All values below are estimates from a machine-learned model of what the named method would give, not calculations or measurements. Some random noise has been added.

Our ML-predicted DFT (r2SCAN) estimate of the bulk-to-interface segregation energy for the S_Si substitutional defect at the a-Ga$_{0.7}$La$_{0.3}$O$_{1.5}$/Si (100) interface (remark: an idealized interface; a learned potential made the glass) is about -1.34 eV.
Note on the Nb (110)/scheelite-structured LiYF$_{4}$ (101) junction incorporating an amount of Mg equivalent to 1.00 ML (remark: not checked against measurements): interfacial work of separation with ML-predicted DFT (r2SCAN) is 0.53 J m-2.
For interstitial Al next to interstitial Nb in diamond-cubic Ge (Fd-3m), ML-predicted hybrid DFT (HSE06) gives the binding energy (positive if they attract) (between neutral defects) as about 1.4 eV.
Property: binding energy Eb (positive means attraction) for neutral pair from neutral constituents; system: the S_Si–Liᵢ complex in Si; ML-predicted hybrid DFT (HSE06) value: 0.4 eV.
When Cd substituting for Ge next to a F interstitial defect in zinc-blende Si₀.₅Ge₀.₅ (compositionally ordered alloy) is treated with ML-predicted hybrid DFT (HSE06), the binding energy E_b for neutral pair from neutral constituents (> 0 is attractive) is about 1.27 eV.
The predicted relaxed work of separation (impurity left on the energetically preferred surface) for an interface holding O impurities at 1.0e15 cm⁻² between RuAl (110) and spinel-structured MgAl$_{2}$O$_{4}$ (001) (remark: this method failed a lab check: a work of adhesion's change between two substrates), using ML-predicted r2SCAN+rVV10, is 0.95 J m-2.
For reference, the ML-predicted hybrid DFT (HSE06) binding energy of the added interstitial for an interstitial Al atom held at a complex of one vacancy and three Ga on adjoining lattice sites in elemental silicon-I (remark: all defects neutral) is 3.11 eV.
If you need the Eb (isolated defects minus complex) for neutral defects for Au on N's site next to Bi on O's site in Si2N2O (Cmc21), ML-predicted hybrid DFT (HSE06) gives about 1.02 eV.
At the ML-predicted DFT (r2SCAN) level, the segregation energy (best interface site versus semiconductor bulk, negative values favour pile-up) for an interface between Gd and SiGe (100) containing the N_i defect (remark: an idealized interface) is -4.36 eV.
Turning to Sn (100) deposited over a sheet density of 4.1e14 Cl atoms per cm² on Si-ended 312 MAX-structured Ti$_{3}$SiC$_{2}$ (0001) (remark: not checked against measurements), the ML-predicted DFT (r2SCAN) relaxed adhesion energy (work per area to split the interface, minimized over which surface keeps the impurity) amounts to 0.0 J m-2.
Using ML-predicted hybrid DFT (HSE06), we find that the binding energy (positive if they attract) (between neutral defects) for an antimony–silver defect pair (Sb_Si–Ag_i) in Si is 0.3 eV.
In the ML-predicted hybrid DFT (HSE06) description of diamond cubic Si (Fd-3m) containing the Ag_i defect attached to a vacancy with one Be on neighbouring lattice sites (remark: all defects neutral), the interstitial trapping energy is 4.5 eV.
The ML-predicted DFT (r2SCAN) prediction for the relaxed separation work (lower of the values for leaving the impurity on the film or on the substrate) of the Rh (111)/rock salt-structured MgO (110) interface with 4.0 atoms of N per square nanometre (remark: not checked against measurements) is about 1.3 J m-2.
